According to an ML model of the study of adsorption in HSE06 (starting from r²SCAN+rVV10's structures), the (210) surface of NbW3B4 (Pm) has a HSE06 adsorption energy of S of -2.07 eV.
According to ML-BEEF-vdW, on RPBE's structures, the (11-22) surface of Ca6Co5Ni12Sb8As6 (P312) has an adsorption energy ΔE_C calculated with the BEEF-vdW functional of 2.64 eV.
At the ML model of the study of adsorption in HSE06 (starting from r²SCAN's structures) level, the (100) surface of ZnNi2Se4 (Fd-3m) shows a HSE06 adsorption energy of N of 2.22 eV.
According to ML-RPBE, the (11-20) surface of La6RhSb2 (P-62m) has a RPBE adsorption energy of N of -2.53 eV.